Machine-learning estimates, not calculations

At the estimated r2SCAN+rVV10 level, a CaMg2As2(0001) [P-3m1]/GeO2(10-10) [P3121] stack shows a W_sep of 2.16 J m-2.

According to estimated r2SCAN+rVV10, Immm Rb2PtS2(011) on R-3m NaLuS2(10-14) has a W_sep of 0.38 J m-2.

According to estimated r2SCAN+rVV10, a Co2Si(001) [Pnma]/AuZn(100) [Pm-3m] stack has a W_sep of 2.91 J m-2.

At the estimated r2SCAN+rVV10 level, a K2Te(110) [Fm-3m]/CuGaSe2(110) [I-42d] stack shows a W_sep of 0.55 J m-2.

According to estimated r2SCAN+rVV10, an Al(100) [Fm-3m]/Er(10-11) [P63/mmc] stack has a W_sep of 2.7 J m-2.

At the estimated r2SCAN+rVV10 level, a MnPt(101) [P4/mmm]/Ta2N(11-2-1) [P-31m] stack shows a W_sep of 3.79 J m-2.

At the estimated r2SCAN+rVV10 level, a TmOI(001) [P4/nmm]/AlNbO4(20-1) [C2/m] stack shows a W_sep of 0.23 J m-2.

According to estimated r2SCAN+rVV10, Pm-3m ZrRu(100) on P213 RuSi(100) (remark: this method failed a lab check: work of separation) has a W_sep of 4.83 J m-2.

According to estimated r2SCAN+rVV10, Cmce CoGe2(110) on Fm-3m Pt(110) has a W_sep of 4.08 J m-2.

According to estimated r2SCAN+rVV10, the Sb(0001)/B-terminated rhenium diboride-structured ReB2(0001) interface (remark: this method has passed no lab check, and failed one on pairs that react) has a W_sep of 0.47 J m-2.

At the estimated r2SCAN+rVV10 level, a Dy(10-11) [P63/mmc]/BeSe(111)A [F-43m] stack (remark: this method failed a lab check: work of separation) shows a W_sep of 1.97 J m-2.

At the estimated r2SCAN+rVV10 level, Pmc21 InGaN2(010) [wurtzite (10-10)] on R3m BaTiO3(11-20) shows a W_sep of 1.78 J m-2.

According to estimated r2SCAN+rVV10, a PdAs2(110) [Pa-3]/NiAs(10-11) [P63/mmc] stack has a W_sep of 1.84 J m-2.

At the estimated r2SCAN+rVV10 level, a TiSe(10-10) [P63/mmc]/AgSbF6(100) [Ia-3] stack (remark: this method failed a lab check: work of separation) shows a W_sep of 0.67 J m-2.

According to estimated r2SCAN+rVV10, a NbN(10-10) [P-6m2]/W(111) [Pm-3n] stack has a W_sep of 4.09 J m-2.

At the estimated r2SCAN+rVV10 level, Fm-3m Ni(110) on Pnma YCuS2(100) (remark: this method failed a lab check: work of separation) shows a W_sep of 1.73 J m-2.

According to estimated r2SCAN+rVV10, a ThSe(100) [Fm-3m]/TbZn(110) [Pm-3m] stack has a W_sep of 1.54 J m-2.

At the estimated r2SCAN+rVV10 level, an Y2C(0001) [R-3m]/TaSi2(10-10) [P6422] stack shows a W_sep of 3.05 J m-2.

At the estimated r2SCAN+rVV10 level, a LaH2(111) [Fm-3m]/CdS(111)A [F-43m] stack (remark: this method failed a lab check: work of separation) shows a W_sep of 1.78 J m-2.

At the estimated r2SCAN+rVV10 level, P63/mmc Be(0001) on I-42d CdSiAs2(101) (remark: this method failed a lab check: work of separation) shows a W_sep of 0.73 J m-2.

At the estimated r2SCAN+rVV10 level, P63/mmc GaS(0001) on R-3m KHoS2(10-11) shows a W_sep of 0.18 J m-2.

At the estimated r2SCAN+rVV10 level, a MnPt(110) [P4/mmm]/Mo2GaC(0001) [P63/mmc] stack shows a W_sep of 4.56 J m-2.

According to estimated r2SCAN+rVV10, I4/mcm Cr5B3(101) on I4/mmm K2MgH4(001) (remark: this method failed a lab check: work of separation) has a W_sep of 0.77 J m-2.

At the estimated r2SCAN+rVV10 level, a Ba2PCl(10-14) [R-3m]/MgSb2O6(001) [P42/mnm] stack shows a W_sep of 2.12 J m-2.